Predictions of a model fitted to DFT for possibly hypothetical materials (not simulated directly)

Calculations on the (101) surface plane of tetragonal ZnBa2Ge2OSe6 (P-421m) (from the bulk band edges) with ML-DFT-HSE06 yield an ionization potential of 6.09 eV.

With ML-r²SCAN with hybrid band edges, we obtain for a-Si0.9Pr0.1O0.78N0.78 deposited on 4H-SiC (remark: a learned potential made the glass; this method failed a lab check; 4f levels left out) an electron barrier of 2.01 eV.

With an ML model of the study of a defect (r²SCAN+rVV10, against HSE06's band edges), we obtain for Ag_Ga in monoclinic GaHg2AgS4 (Cm) (remark: further charges may be stable) a defect's formation energy in mid-gap, under the growth that favours it of 0.87 eV.

With ML-DFT-r2SCAN, we obtain for Ti3Ni6Pd4RuPt5 (P4/mmm) a predicted band gap of 0.00 eV.

Calculations on a GaAs/In0.25Al0.6875Ga0.0625As0.875P0.125 heterostructure, (001) orientation, at the in-plane lattice constant of GaAs0.9375Sb0.0625 with ML-HSE06 with spin–orbit coupling (remark: this method failed a lab check) yield an electron barrier from the first layer into the second of 0.27 eV.

With ML-DFT-HSE06, we obtain for P_O in orthorhombic Sr2GeO4 (Ama2) (remark: further charges may be stable) a transition level above valence band (+1/0) of 2.91 eV.

With ML-DFT-r2SCAN, we obtain for an amorphous SiO2/HfO2 stack with an oxide layer whose cations are 50% gadolinium and 50% praseodymium (remark: a learned potential made the glass; this method failed a lab check; the HfO2 is largely crystalline) a threshold shift of -0.544 V.

Calculations on orthorhombic Ga7BaTe7Br9 (Pnnm) with ML-DFT-HSE06 yield an electronic permittivity of 5.15.

Calculations on SrCa(OH)2Br2 (P3m1) with ML-DFT-HSE06 yield a predicted band gap of 5.74 eV.

Calculations on tetragonal Fe7MnTi24Sb16C16 (P-42m) with ML-DFT-r2SCAN yield a bulk modulus of 128 GPa.

Calculations on neutral v_O in triclinic VSc2CaO6 (P1) (O-rich) with ML-DFT-r2SCAN yield a formation energy of 5.06 eV.

With ML-DFT-r2SCAN, we obtain for orthorhombic Tc3Nb4Rb3K2Se12 (Cmc21) a hole mass of 2.66 m_e.

Calculations on monolayer MoS2 on a NiSi2(110) electrode with ML-r²SCAN+rVV10 with HSE06 band edges (remark: this method failed a lab check) yield an electron barrier of 0.73 eV.

Calculations on orthorhombic TaScBO (Cmcm) with ML-DFT-r2SCAN yield a shear modulus of 142 GPa.

With ML-r²SCAN+rVV10, we obtain for the (10-14) surface of SbMoTe3 (R-3) (from the bulk band edges) an ionization potential of 4.79 eV.

Calculations on a KTaO3/KNb0.5Sb0.5O3 heterostructure, (001) orientation, at the in-plane lattice constant of YAl0.5Sc0.5O3 with an ML model of a dielectric-dependent hybrid with spin–orbit coupling (remark: this method failed a lab check) yield a hole barrier from the first layer into the second of 0.29 eV.